Surrogate-model predictions for real and hypothetical materials.

Calculations on VPt/a-Al<sub>2</sub>O<sub>3</sub> with ML-r²SCAN (remark: a learned potential made the glass; this method failed a lab check) yield an effective gate work function φ<sub>m</sub>,eff of 4.52 eV. With ML-r²SCAN+U+rVV10, we obtain for Ca<sub>2</sub>Na<sub>3</sub>O<sub>6</sub>Pu in P2<sub>1</sub>, no. 4 an estimated band gap of 1.95 eV. With ML-r²SCAN+rVV10 with HSE06 band edges, we obtain for the SiO<sub>2</sub>(001) [I-42d]/SmSF(001) heterointerface (remark: 4f levels left out) a VBM of SiO<sub>2</sub> relative to SmSF of -2.38 eV. Calculations on Cu2FeGeSe4 in Pmn21 with ML-r²SCAN yield a mean κ<sub>lat</sub> at room temperature with no phonon–isotope scattering (r2SCAN phonon BTE) of 5.2 W m-1 K-1. With ML-r²SCAN with HSE06 band edges, we obtain for aluminum at the zinc position in BaO<sub>5</sub>Y<sub>2</sub>Zn in I4/mcm, no. 140 (at the allowed chemical potentials that minimize its formation energy) (remark: further charges may be stable) a defect formation energy with E<sub>F</sub> halfway between the VBM and CBM of -0.35 eV. Calculations on ZrCr<sub>2</sub>/β-Ga<sub>2</sub>O<sub>3</sub>(010) with ML-r²SCAN with HSE06 band edges (remark: this method failed a lab check) yield a φ<sub>Bn</sub> of 0.26 eV. Calculations on the Al<sub>0.75</sub>Ga<sub>0.25</sub>As/In<sub>0.25</sub>Al<sub>0.75</sub>P interface, coherently strained to (001)-oriented AlP with ML-HSE06 + spin-orbit coupling (remark: this method failed a lab check) yield a CBM of In<sub>0.25</sub>Al<sub>0.75</sub>P relative to Al<sub>0.75</sub>Ga<sub>0.25</sub>As of -0.14 eV. With ML-r²SCAN, we obtain for CeMgTeO6 in P-31c, trigonal an elastic shear modulus of 67 GPa.